crystalline Ta3Br/amorphous Al2O3 interface, interfacial oxygen 4.5 nm⁻²; ML-r²SCAN (remark: a learned potential made the glass; this method failed a lab check); effective work function 4.08 eV
AuPd2Sr2 (P63/mcm); ML-r²SCAN; bare plasma frequency ωpl 3.67 eV
SrSb3 (C2/m); ML-r²SCAN; heat of formation -0.58 eV per atom
R-3c InF3(01-12) on R-3m Sb2Te2Se(0001); ML-r²SCAN+rVV10 with HSE06 band edges; barrier height for holes going from InF3 to Sb2Te2Se -5.90 eV
Al5Cu (P6/mmm); ML-r²SCAN; incompressibility 97 GPa
Fe2TiGa (I4mm); ML-r²SCAN; bare plasma frequency ωpl 3.33 eV
(110)-oriented As4O7S surface (P21/c); ML-r²SCAN+rVV10; VBM depth below vacuum 6.52 eV
BaS (P3221), (10-10) surface, from the bulk band edges; ML-HSE; VBM depth below vacuum 4.40 eV
RhLa4AsTe2 (P2/m); ML-r²SCAN+rVV10; predicted energy gap 0.00 eV
Rh5Pt15Zn5Al6 (P1); ML-r²SCAN (remark: without LO-TO splitting); maximum zone-center phonon frequency (no LO-TO splitting) 327 1/cm
amorphous Al39B29Li22Ti10 oxide; ML-r²SCAN (remark: a learned potential made the glass); dielectric constant κ (static) 7.5
RuTaTe2 (P2/c); ML-r²SCAN; predicted energy gap 0.00 eV
Si(110) [Fd-3m] grown on RuB2(001) [Pmmn], lattice match 4; ML-r²SCAN+rVV10 (remark: this method failed a lab check); W_sep 3.28 J m-2
IrRu5Nb2 (Pbam); ML-r²SCAN; predicted energy gap 0.00 eV
La2CaC6 (P21/c); ML-HSE; predicted energy gap 1.48 eV
MgCdTe2 (R3m); ML-r²SCAN+rVV10; average LTC at room temperature excluding isotope scattering, from r2SCAN Boltzmann transport calculations 5.9 W m-1 K-1